Machine-learning estimates, not calculations

- cubic diamond (C), F_i-Mn_i pair: ML-estimated HSE06 (remark: shallow levels aren't counted) location of ε(0/-1) above the valence band edge 5.03 eV
- rutile SnO2, P_Sn-Ta_Sn pair: estimated HSE06 binding energy (Fermi level at the valence band's top) -0.06 eV
- wurtzite ZnO [P63mc], Li on Zn's site next to interstitial vanadium (V, which isn't a vacancy): ML-HSE complex binding energy (positive if bound) for Li_{Zn}[-1] + vanadium_{i}[+1] ⇌ (Li_{Zn}-vanadium_{i})[0] 1.07 eV
- 3C-SiC, Al replacing a Si atom next to Ge at a Si site: ML-estimated HSE06 (remark: shallow levels aren't counted) thermodynamic 0/-1 level above the valence band 0.26 eV
- zinc-blende ZnSe, nearest-neighbor pair of an oxygen atom occupying a selenium site and copper on the zinc site: ML-predicted HSE06 binding energy (positive if they attract) (Cu_Zn(0) + O_Se(0) → Cu_Zn–O_Se(0)) 0.22 eV
- Ge [Fd-3m], Au(i) carrying total charge +1, diamond-cubic: surrogate r2SCAN rate-limiting migration barrier 0.17 eV
- SnO [P4/nmm], interstitial Sb in charge state +1, tetragonal: ML-HSE06 migration enthalpy 0.71 eV
- bulk 2H-WSe2, P on Se's site next to interstitial Li: estimated HSE06 complex binding energy with E_F at the valence band's top 0.42 eV
- bixbyite In2O3, In_i-Na_i pair: ML-HSE06 pair binding energy (In_i(+1) + Na_i(+1) + 2 e⁻ → In_i–Na_i(0)) -0.17 eV
- beta-Ga2O3 [C2/m], Lu substituting for Ga paired with an O vacancy: surrogate HSE06 binding energy at E_F = the host's own trapped hole's level 0.12 eV
- zinc-blende GaAs, As-site Cl with an adjacent As vacancy with charge -1: surrogate HSE06 migration barrier 2.8 eV
- periclase (MgO), substitutional La on the Mg site directly beside a single B atom replacing Mg: ML-HSE06 binding energy of the +2 complex 0.13 eV
- wurtzite GaN [P63mc], Se on the N site paired with a vacant Ga site: ML-predicted HSE06 equilibrium binding energy at the valence band's top 1.57 eV
- wurtzite AlN, 1NN complex of the Ge-on-Al substitution with the As_N substitutional defect: ML-predicted HSE06 energy released by the reaction As_N(+2) + Ge_Al(+1) → As_N–Ge_Al(+3) -0.84 eV
- GaSb [F-43m], migration of interstitial Au, zinc-blende, charge +1: ML-predicted r2SCAN migration enthalpy 0.36 eV
- rutile GeO2, Sr_Ge-Zr_Ge pair: surrogate HSE06 fixed-charge binding energy for Sr_Ge(+2) + Zr_Ge(0) → Sr_Ge–Zr_Ge(+2) 0.26 eV